| compound | symmetry | theory | static permittivity |
|---|---|---|---|
| Ac2Se2O7 | Fd-3m | ML-r2SCAN0 | 36.5 |
| SrMgFe(AsO4)2 | P-1 | ML-r2SCAN+U and HSE06 | 10.1 |
| Cs2NpO4 | I4/mmm | ML-r2SCAN | 11.5 |
| NaGe3SbTe5 | R3m | ML-r2SCAN and r2SCAN+rVV10 | 156 |
| Sr4SiAs4 | P42/nmc | ML-r2SCAN | 15.6 |
| Ba4Ca5Mn3Se10O2 | Pnma | ML-r2SCAN+rVV10 and PBEsol+U | 13.3 |
| WCeMgO6 | P-31c | ML-r2SCAN | 31.4 |
| Cr2Nb3WO12 | I41md | ML-r2SCAN+U and HSE06 | 37.5 |